These calculated values have been blurred a little, so none is exact

monoclinic HfO2 (space group P21/c), Nb on Hf's site next to Sn on Hf's site by approximate HSE → binding energy (positive if they attract) (Nb_Hf(+1) + Sn_Hf(0) → Nb_Hf–Sn_Hf(+1)) 0.09 eV
c-silicon, B(Si)–Au(Si) by approximate HSE → binding energy (positive if they attract) (Fermi level at the conduction band's bottom) -0.71 eV
wurtzite gallium nitride (space group #186), F(i)–v(Ga) by approximate HSE (remark: v_Ga–F_i can rearrange into a lower defect; F_i can rearrange into a lower defect) → binding energy (positive if they attract) (v_Ga(-1) + F_i(-1) → v_Ga–F_i(-2)) 1.32 eV
4H-silicon carbide (space group #186), P(Si)–Ge(Si) by approximate HSE → binding energy (positive if they attract) (Ge_Si(0) + P_Si(+1) → Ge_Si–P_Si(+1)) 0.15 eV
monoclinic zirconia (space group #14), N(O)–N(O) by approximate HSE → binding energy (positive if they attract) (N_O(-1) + N_O(+2) → N_O–N_O(+1)) 2.36 eV